Machine-learning estimates, not calculations

A Sc(Si)-B(C) pair in beta-SiC was studied in ML-DFT-HSE06, where its E_bind (positive means attraction) for Fermi energy at the conduction band edge equals -0.89 eV.
A Li(i)-Cu(i) pair in baddeleyite-type HfO2 was studied in estimated DFT-HSE06, where its E_bind (positive means attraction) for (Cu(i)–Li(i))× from Cu(i)′ + Li(i)• equals 0.67 eV.